Estimated by a model fitted to DFT

Compound	Method	Remark	Work of separation [J/m²]
P3̄m1 SrMg₂N₂(101̄1)/Pnma BaI₂(101) stack	estimated r2SCAN+rVV10	-	0.28
P6/mmm TiB₂(101̄2)/R3m ZrCl₂(0001) stack	estimated r2SCAN+rVV10	this method failed a lab check: work of separation	0.52
Pnnm FeAs₂(010)/P4/mbm KAlF₄(102) stack	estimated r2SCAN+rVV10	-	0.3
Pm3̄m CsCl(110)/R3̄m KSmS₂(101̄4) stack	estimated r2SCAN+rVV10	-	0.4
P6̄2m TaN(112̄0)/Cmc2₁ Al₄CO₄(010) stack	estimated r2SCAN+rVV10	this method failed a lab check: work of separation	1.31
I4/mmm Bi₂O₂Se(112)/P4₂/mnm ZnF₂(101) stack	estimated r2SCAN+rVV10	-	0.45
P4/nmm ZrSiS(001)/P6₃/mmc BN(0001) stack	estimated r2SCAN+rVV10	this method failed a lab check: work of separation	0.35
Fm3̄m Ni(111)/P4mm PbTiO₃(210) stack	estimated r2SCAN+rVV10	this method failed a lab check: work of separation	1.62
P63/mmc ZrNi3(0001) on Cmcm CaAg(010)	estimated r2SCAN+rVV10	-	2.36
I4/mcm CuAl₂(110)/Fm3̄m CsF(110) stack	estimated r2SCAN+rVV10	this method failed a lab check: work of separation	0.91
P2₁/c XeF₄(102̄)/R3̄m NaLuS₂(101̄4) stack	estimated r2SCAN+rVV10	-	0.77
R3̄m KPrS₂(0001)/F4̄3m InP(111)B stack	estimated r2SCAN+rVV10	-	0.54
Fm3̄m Pt(100)/P6₃/mmc Ti(0001) stack	estimated r2SCAN+rVV10	-	6.73
Fm3̄m InTe(100)/Cmcm Fe₃Al₂Si₄(001) stack	estimated r2SCAN+rVV10	-	1.56
Fm3̄m Al(100)/P6₃/mmc Ti(101̄1) stack	estimated r2SCAN+rVV10	-	3.97
Pm-3m YAg(111) on Fd-3m C(111)	estimated r2SCAN+rVV10	this method failed a lab check: work of separation	3.61
Pm3̄m TbZn(100)/P6₂22 NbGe₂(101̄0) stack	estimated r2SCAN+rVV10	-	3.22
I4/mmm HfH₂(112)/Fm3̄m HfC(100) stack	estimated r2SCAN+rVV10	-	2.95
P6₃/mmc Ti₂AlN(0001)/Pnma CsPbBr₃(010) stack	estimated r2SCAN+rVV10	this method failed a lab check: work of separation	2.02
Pm3̄m Ni₃Si(111)/Pm3̄m LuPd(100) stack	estimated r2SCAN+rVV10	-	3.83
Cmc2₁ Ag₂GeS₃(100)/R3̄m ScAlCO(011̄2) stack	estimated r2SCAN+rVV10	-	0.8
Pnma SrH₂(100)/Pna2₁ CdP₂(100) stack	estimated r2SCAN+rVV10	-	0.78
P6₃/mmc Zr(101̄0)/Fd3̄m HfW₂(111) stack	estimated r2SCAN+rVV10	-	5.86
Fd-3m Fe3O4(100) on P63/mmc YCuO2(11-20)	estimated r2SCAN+rVV10	this method failed a lab check: work of separation	1.78
Fm3̄m Co₂FeAl(100)/I4/mmm TiAl₃(001) stack	estimated r2SCAN+rVV10	-	5.62
Pm3̄m RuAl(110)/Pnma Cr₃C₂(100) stack	estimated r2SCAN+rVV10	-	4.59
Pnma Ir₂Si(100)/Pnnm NiSb₂(010) stack	estimated r2SCAN+rVV10	-	2.97
Pmc2₁ AlGaN₂(010) [wurtzite (10-10)]/P3̄m1 La₂O₂S(011̄1) stack	estimated r2SCAN+rVV10	-	1.04
Fm-3m Ag(100) on Fd-3m HfW2(100)	estimated r2SCAN+rVV10	-	3.16
Ce(111) in contact with MnP-type PtSi(111)	estimated r2SCAN+rVV10	this method has passed no lab check, and failed one on pairs that react	3.2
Pmmm KAuO₂(011)/F4̄3m BeS(111)B stack	estimated r2SCAN+rVV10	-	1.26
Pm3̄m PdCu₃(110)/Pm3̄m FeRh(110) stack	estimated r2SCAN+rVV10	-	3.54